According to ML-r2SCAN meta-GGA, LaNi6Mn6 (Immm) has a shear modulus of 62 GPa.
At the ML model of a dielectric-dependent hybrid + SOC level, the Na₀.₅Ag₀.₅NbO₃/Ba₀.₅Sr₀.₅TiO₃ interface, (001) orientation, at the in-plane lattice constant of LaInO₃ (remark: this method failed a lab check) shows a ΔEc (second layer relative to the first layer) of 0.30 eV.
At the ML-r²SCAN with HSE06 band edges level, F on O's site in ZnGa3ON3 (P1) (remark: further charges may be stable) shows a transition level ε(+1/0) measured from the VBM of 2.56 eV.
According to ML-r2SCAN meta-GGA, a neutral N vacancy defect (Vac_{N}) in tetragonal Mn₅FeMo₆N₁₂ (P4/mmm) (N-rich) has a defect formation enthalpy ΔHf of 0.35 eV.
According to ML-HSE06 + SOC, the In₀.₈₁₂₅Ga₀.₁₈₇₅As₀.₀₆₂₅P₀.₉₃₇₅/InAlSb (25% In) interface, (001) orientation, at the in-plane lattice constant of In₀.₃₇₅Ga₀.₆₂₅As (remark: this method failed a lab check) has a ΔEv (first layer relative to the second layer) of -1.11 eV.
At the ML-r2SCAN meta-GGA level, CaHf8Rh4 (I4/mmm) shows a shear modulus of 44.4 GPa.
According to ML-HSE06 hybrid DFT, orthorhombic BeSnAs₂ (Pna2₁) has an ion-clamped dielectric constant of 10.7.
According to ML-r2SCAN meta-GGA, tetragonal TiPd₄Mg₂Ga (P4/mmm) has a Drude plasma frequency of 4.91 eV.
At the ML-HSE06 + SOC level, the InGaAs (93.75% In)/InAlAs (6.25% In) interface, (001) orientation, at the in-plane lattice constant of InAs (remark: this method failed a lab check) shows a ΔEv (first layer relative to the second layer) of 0.17 eV.
At the ML-r2SCAN meta-GGA level, VNi2 on AlAs(001) shows an interfacial energy γ of 1.07 J/m2.
According to ML-r²SCAN+U+rVV10, the (1 -1 0) face of triclinic Au₃VO₆ (P-1) has an ionization potential of 6.79 eV.
According to ML-r²SCAN with HSE06 band edges, S replacing F (S_{F}) in orthorhombic Mg₂(BO₃)F (Pnma) (remark: further charges may be stable) has a transition level ε(+1/0) measured from the VBM of 1.98 eV.
At the ML-r2SCAN meta-GGA level, hexagonal La₂Hf₂Mo₂Pt₁₅Rh₃ (P6₃/mmc) shows a shear modulus of 86 GPa.
According to ML-r2SCAN meta-GGA, triclinic Zr₄InSi (P-1) has a ΔEf of -0.52 eV per atom.
At the ML-r²SCAN+rVV10 with HSE06 band edges level, La replacing Ba (La_{Ba}) in trigonal BaMg₂P₂ (P-3m1) (remark: further charges may be stable) shows a transition level ε(+1/0) measured from the VBM of 1.75 eV.
At the ML-r²SCAN+rVV10 level, amorphous silicon aluminum titanium oxide (Si₀.₄₄Al₀.₄₃Ti₀.₁₃O₁.₇₈₅) (remark: a learned potential made the glass) shows a gravimetric density of 2.74 g/cc.